Machine-learning estimates, not calculations

According to ML-r²SCAN+rVV10, the trigonal TiTe₂ (0001)/cubic Yb (111) interface has a work of separation W_sep of 1.9 J/m².